Surrogate-model predictions

| Formula | Functional | Remark | Work of separation W_sep [J/m^2] |
|---|---|---|---|
| PrCuS2(001)/SrGeO3(10-1) interface | surrogate r2SCAN+rVV10 | - | 0.69 |
| I41/amd WB(001) on P63/mmc Os(0001) | surrogate r2SCAN+rVV10 | - | 5.31 |
| BaCO3(001)/Ca2SiO4(110) interface | surrogate r2SCAN+rVV10 | - | 1.21 |
| ScB12(111)/Mo(111) interface | surrogate r2SCAN+rVV10 | - | 5.43 |
| Pm-3m NiAl(110) on R-3m NaRhO2(10-14) | surrogate r2SCAN+rVV10 | this method failed a lab check: work of separation | 1.91 |
| I4/mcm Co2B(110) on P2/c InNbO4(010) | surrogate r2SCAN+rVV10 | this method failed a lab check: work of separation | 1.91 |
| Bi2O2Te(103)/Sr2Ta2O7(010) interface | surrogate r2SCAN+rVV10 | - | 0.58 |
| MoP2(021)/Ba2Bi2O5(100) interface | surrogate r2SCAN+rVV10 | this method failed a lab check: work of separation | 1.28 |